Surrogate-model predictions

Task: estimate the ML-predicted r²SCAN+rVV10 result for orthorhombic indium phosphate (010) covered by tetragonal CoPt(101) (remark: this method failed a lab check: work of separation).
Answer: work of separation 0.78 J/m²

Q: What does ML-predicted r²SCAN+rVV10 give for L12 ThRh₃(111) covered by hexagonal chromium aluminum carbide (0001)?
A: The work of separation is 4.93 J/m².